A fitted model's guesses (not simulated directly)

At the ML-r2SCAN+rVV10 with HSE06 band edges level, the P213 RuSi (100)/Fm-3m CsH (100) heterojunction shows a band offset VBM(film) − VBM(substrate) of 2.16 eV.

According to ML-r2SCAN+rVV10 with HSE06 band edges, the Pa-3 RuSe2 (100)/Fm-3m CaO (100) heterojunction, lattice match 2 has a band offset VBM(film) − VBM(substrate) of -0.11 eV.

At the ML-r2SCAN+rVV10 with HSE06 band edges level, the Pbcn AlTaO4 (010)/Cmce Bi2TeO6 (111) heterojunction shows a band offset VBM(film) − VBM(substrate) of -0.10 eV.

According to ML-r2SCAN+rVV10 with HSE06 band edges, the P-3m1 SnS2 (0001)/Cmc21 SrBi2Ta2O9 (100) heterojunction, lattice match 2 has a band offset VBM(film) − VBM(substrate) of 1.02 eV.

According to ML-r2SCAN+rVV10 with HSE06 band edges, the C2/c SrSiO3 (10-1)/F-43m BeS (110) heterojunction has a band offset VBM(film) − VBM(substrate) of -2.27 eV.

At the ML-r2SCAN+rVV10 with HSE06 band edges level, I4/mmm BaO2(001) on I-42d ZnSiAs2(110) shows a band offset VBM(film) − VBM(substrate) of -1.06 eV.

According to ML-r2SCAN+rVV10 with HSE06 band edges, the R-3m CsICl2 (01-12)/I-4 InPS4 (100) heterojunction has a band offset VBM(film) − VBM(substrate) of 0.25 eV.

According to ML-r2SCAN+rVV10 with HSE06 band edges, P42/mnm CoF2(100) on I4/mmm Sr2TiO4(001) has a band offset VBM(film) − VBM(substrate) of -1.82 eV.

According to ML-r2SCAN+rVV10 with HSE06 band edges, the Fm-3m NaCl (100)/I4/mmm Pr2O2Te (103) heterojunction (remark: 4f levels left out) has a band offset VBM(film) − VBM(substrate) of -3.89 eV.

According to ML-r2SCAN+rVV10 with HSE06 band edges, the Pnma SrZnO2 (001)/P-43m Cu3VS4 (110) heterojunction, lattice match 2 has a band offset VBM(film) − VBM(substrate) of -1.41 eV.

According to ML-r2SCAN+rVV10 with HSE06 band edges, the Pbca ZnSb (100)/P-4m2 InGaP2 (001) [zincblende (100)] heterojunction has a band offset VBM(film) − VBM(substrate) of 0.59 eV.

At the ML-r2SCAN+rVV10 with HSE06 band edges level, the Pnma SnSe (100)/Pnma CaSnO3 (001) heterojunction shows a band offset VBM(film) − VBM(substrate) of 3.13 eV.

According to ML-r2SCAN+rVV10 with HSE06 band edges, the P63/mmc CuScO2 (10-10)/P21/c Pb2O3 (10-1) heterojunction has a band offset VBM(film) − VBM(substrate) of 0.73 eV.

At the ML-r2SCAN+rVV10 with HSE06 band edges level, the Pca21 HfO2 (110)/P2/c InTaO4 (110) heterojunction shows a band offset VBM(film) − VBM(substrate) of 0.39 eV.

At the ML-r2SCAN+rVV10 with HSE06 band edges level, the I4/mmm Ba2PbO4 (001)/I41/amd ZrSiO4 (100) heterojunction shows a band offset VBM(film) − VBM(substrate) of 0.85 eV.

According to ML-r2SCAN+rVV10 with HSE06 band edges, R-3c LaAlO3(01-12) on P3221 SiO2(10-10) has a band offset VBM(film) − VBM(substrate) of 2.30 eV.

At the ML-r2SCAN+rVV10 with HSE06 band edges level, the I-42m Cu2CdGeSe4 (001)/Fm-3m SrF2 (110) heterojunction shows a band offset VBM(film) − VBM(substrate) of 4.42 eV.

At the ML-r2SCAN+rVV10 with HSE06 band edges level, the Pbca PdSe2 (001)/Pca21 PtGeSe (010) heterojunction shows a band offset VBM(film) − VBM(substrate) of 0.31 eV.

According to ML-r2SCAN+rVV10 with HSE06 band edges, the Fm-3m Xe (110)/Cmcm CaSO4 (010) heterojunction has a band offset VBM(film) − VBM(substrate) of 0.49 eV.

At the ML-r2SCAN+rVV10 with HSE06 band edges level, I-42d CuAlSe2(101) on P42/mnm ZrO2(110) shows a band offset VBM(film) − VBM(substrate) of 3.30 eV.

According to ML-r2SCAN+rVV10 with HSE06 band edges, the I41/amd ScPO4 (100)/F-43m InAs (110) heterojunction has a band offset VBM(film) − VBM(substrate) of -3.89 eV.

According to ML-r2SCAN+rVV10 with HSE06 band edges, the P-4m2 Si3Ge (112) [diamond structure (110)]/Cccm SrGa2Te4 (010) heterojunction has a band offset VBM(film) − VBM(substrate) of 0.52 eV.

At the ML-r2SCAN+rVV10 with HSE06 band edges level, the P42/nmc Zn3P2 (100)/P63mc BeO (11-20) heterojunction shows a band offset VBM(film) − VBM(substrate) of 4.45 eV.

According to ML-r2SCAN+rVV10 with HSE06 band edges, the P42/mnm CoF2 (100)/Fd-3m Ge (110) heterojunction has a band offset VBM(film) − VBM(substrate) of -2.93 eV.